Estimates, from a fitted model

For each compound: ML-estimated optical refractive index; ML-estimated modulus of compression [GPa]; ML-estimated energy gap [electron-volts]; ML-estimated volume per atom [Å³]; ML-estimated dielectric constant ε_∞
Hg₃Te₂I₁.₂₅Br₀.₇₅ = 2.7 20.5 2.15 33.6 6.7
Nd₇AsO₁₃ = 2.0 142 4.49 15.02 3.90
Hg₃Se₂BrCl = 2.4 24.0 2.34 28.0 5.5
Na₂BH₄IO₄ = 1.6 28.3 5.15 12.44 2.57
MoMgKH₁₅O₁₂ = 1.6 23.4 4.52 9.90 2.48
NaPCO = 1.8 20.0 3.54 17.92 3.02
NiF₂H₄O₂ = 1.5 39.8 4.95 8.49 2.29
orthorhombic YDyO₃ (No. 62) = 2.0 155 5.79 13.97 3.93
cubic N₂H₈SnBr₆ (No. 225) = 1.8 13.0 2.82 17.37 3.21
Bi₂Ge₀.₃₃Si₀.₆₇O₅ = 2.3 81 3.58 14.02 4.80
Pb₀.₅₁₆Cd₀.₃₁₈₄Ca₀.₀₇₉₆Sr₀.₀₈₅F₂ = 1.7 63 5.60 15.28 2.86
Rb₂Zn₂S₃O₁₂ = 1.6 32.0 6.37 14.54 2.49
Ho2Se3 = 2.7 60 2.01 27.1 6.8
LiC₂IN₂ = 1.8 13.9 4.56 19.25 3.20
Ru₃Sn₂Ag₃K₂O₉ = 2.5 95 1.07 14.20 6.2
cubic ZnRbH₃ (No. 221) = 1.8 20.2 4.59 15.57 3.29